gallium in palladium at 450 K by ML-r2SCAN => GB segregation free energy -0.26 eV
In₂Se₃ (101̄0) [P6₁] with a Pb (100) [Fm3̄m] overlayer by ML-r2SCAN+rVV10 (remark: this method failed a lab check) => ideal work of separation (W_sep) 0.56 J/m^2
rhombohedral CoTi(PO₄)₂ in #146 by ML-r2SCAN+U => bulk elastic modulus 119 GPa
monoclinic Rb₂PbTaO₃N in #7 by ML-r2SCAN+rVV10 => enthalpy of formation -1.87 eV/atom
BSb in F-43m, interstitial Cu by an ML model of the study of a defect (r2SCAN+rVV10, against HSE06's band edges) (remark: further charges may be stable) => E_f(defect) at E_F = (E_V + E_C)/2 for the most favorable chemical potentials 2.77 eV
rhombohedral Hf₂ScN in #166 by ML-r2SCAN => modulus of rigidity (G) 68 GPa
PtRh8 in I4/mmm by ML-r2SCAN => unscreened plasma frequency 7.65 eV
Co9Ge6C2 in I4mm, (103) surface by ML-r2SCAN => E_vac − E_F 4.73 eV
tetragonal Al₂Nb₈Ni₅ (1 0 0) surface in #136 by ML-r2SCAN => surface energy 2.50 J/m^2
tetragonal Cs₂CdGeSe₄ in #121 by ML-r2SCAN+rVV10 => average LTC at 300 K excluding isotope scattering, from r2SCAN Boltzmann transport calculations 1.09 W/(m·K)
tetragonal NaZnP in #129, Fe incorporated on the Zn sublattice (Fe_Zn) by ML-r2SCAN with HSE06 band edges (remark: further charges may be stable) => transition level ε(0/−1) measured from the VBM 1.34 eV
tetragonal MnO(SeO₄) in #86 by ML-r2SCAN+U => bulk elastic modulus 56 GPa
Ga3Ge in Fm-3m by ML-r2SCAN, quasi-harmonic to first order => average linear CTE at 300 K (r2SCAN) 27.1 ppm/K
CuInS₂ (101) [I4̄2d] with a PtS₂ (0001) [P3̄m1] overlayer by ML-r2SCAN+rVV10 (remark: this method failed a lab check) => ideal work of separation (W_sep) 0.28 J/m^2
InAlN (In fraction 0.3125)/CdZnO (Cd fraction 0.25) interface, coherently strained to (0001)-oriented GaN by ML-HSE06 with spin–orbit coupling (remark: this method failed a lab check) => band offset VBM(In₀.₃₁₂₅Al₀.₆₈₇₅N) − VBM(Cd₀.₂₅Zn₀.₇₅O) -0.21 eV
triclinic RbCuGaSb₂O₈ in #1, vacancy on the O sublattice (V_O), in the growth that favours it most by ML-r2SCAN with HSE06 band edges (remark: further charges may be stable) => formation energy (E_F = E_g/2) 0.86 eV
Sr5Mg4 in I4/mmm by ML-r2SCAN => enthalpy of formation 0.00 eV/atom
trigonal RbKSn₂As₂ in #156 by ML-r2SCAN+rVV10 => electron band mass 0.207 mₑ
orthorhombic Ba₃Ni₂Ge₂H₃F in #44 by ML-r2SCAN => modulus of rigidity (G) 24.2 GPa
orthorhombic TlSbTeO₆ in #74, (Sb_Tl + Tl_Sb) defect complex, charge: 0 by ML-r2SCAN => formation energy of a close antisite pair 4.01 eV
a-As₂₃Ge₃₅Se₂₇Te₁₅ by ML-r2SCAN+rVV10 (remark: a learned potential made the glass) => E 27.5 GPa
monoclinic RbNaFe₄F₁₅ in #5 by ML-HSE06 => predicted energy band gap 1.75 eV
MgS in F-43m, interstitial S by ML-HSE06 (remark: further charges may be stable) => transition level ε(+1/0) measured from the VBM 0.70 eV
CuMoSeS3O3 in C2 by ML-r2SCAN+U+rVV10 => predicted energy band gap 0.70 eV
monoclinic Ra₃TcO₆ (2 0 1) surface in #12 by ML-r2SCAN => E_vac − E_VBM 2.52 eV
a-Si₀.₄₈La₀.₄Pb₀.₁₂O₁.₆₈ by ML-r2SCAN+rVV10 (remark: a learned potential made the glass) => E 67 GPa
monoclinic Al₂Sn₅N₂ (3 1 1) surface in #12 by ML-r2SCAN+rVV10 => surface energy 0.65 J/m^2
tetragonal V₄CoIr₄ (1 1 2) surface in #139 by ML-r2SCAN => surface energy 2.76 J/m^2
film of NdGa₂ (0001) [P6/mmm] on NaAlF₄ (010) [Cmcm] by ML-r2SCAN+rVV10 with HSE06 band edges (remark: this method failed a lab check; 4f levels left out) => Schottky barrier height for electrons 0.91 eV
a-Ba₀.₈₂Nb₀.₁₈O₁.₂₇ by ML-r2SCAN+rVV10 (remark: a learned potential made the glass) => E 40.3 GPa
monoclinic Sr₃Lu₂Ge₃O₁₂ (2 3 0) surface in #7 by ML-r2SCAN+rVV10 => E_vac − E_VBM 5.56 eV
Bi2TeF4 in P42/mnm by ML-r2SCAN => electron band mass 0.33 mₑ